Surrogate-model predictions for real and hypothetical materials

CdP in Pbca, no. 61 by ML-r2SCAN => mean lattice thermal conductivity with one isotope of each element at 300 K by the Boltzmann equation in r2SCAN 2.72 W/(m K)
SrCa₅Te₆ in C2/m, no. 12 by ML-r2SCAN and r2SCAN+rVV10 => electronic permittivity 5.80
a-Pr₀.₇Ga₀.₃O₁.₅/4H-SiC heterojunction by ML-r2SCAN with hybrid band edges (remark: a learned potential made the glass; this method failed a lab check; 4f levels left out) => electron barrier -0.02 eV
SiTi₃(101̄2) in P6₃/mmc, no. 194 by ML-r2SCAN => work function 3.71 eV
sodium bromide (100) (Fm3̄m) on top of zinc chromite (110) (Fd3̄m) by ML-r2SCAN+rVV10 with HSE06 band edges => valence offset (film less substrate) -0.77 eV
SnBaTe₂ in P2₁/c, no. 14, vacancy on the Ba sublattice (V_Ba) by ML-HSE06 (remark: further charges may be stable) => transition level above valence band (0/-1) 0.22 eV
NbGa₃Si₂Ir₁₅W in P1̄, no. 2 by ML-r2SCAN => resistivity at 300 K 50 μΩ cm
YHf3N3 in P6/mmm by ML-r2SCAN => shear modulus 134 GPa
UThC₂(011̄5) in R3̄m, no. 166 by ML-r2SCAN => work function 2.46 eV
SrNb₄O₆(001) (P4/mmm)/MgBe₂N₂(0001) (P3̄m1), fit 3 by ML-r2SCAN+rVV10 with HSE06 band edges (remark: this method failed a lab check) => electron barrier 3.49 eV
Zr14Sc7Ta2Cu7Ru in P4mm, (110) surface by ML-RPBE => adsorption energy of CO by RPBE -3.09 eV
Pt₃Pd₆Bi₉Co₂TlLa₃(151) in Cmmm, no. 65 by ML-RPBE => adsorption energy of CO by RPBE -1.22 eV
double perovskite TaLa₂LiO₆ by ML-r2SCAN => static dielectric constant 32.2
Co₂YLaSi₄ in Pm, no. 6 by ML-r2SCAN => shear modulus 69 GPa
Pb₀.₅Ba₀.₅SnO₃–KNb₀.₂₅Ta₀.₇₅O₃ heterointerface, coherently strained to (001)-oriented BaSnO₃ by an ML model of a dielectric-dependent hybrid+SOC (remark: this method failed a lab check) => electron barrier from the first layer into the second 0.35 eV
Cu₆Be₃SiGe₂Se₁₂ in I4̄2m, no. 121, Ga replacing Si (Ga_Si) by ML-r2SCAN+rVV10 with HSE06 band edges (remark: further charges may be stable) => transition level above valence band (+1/0) 0.01 eV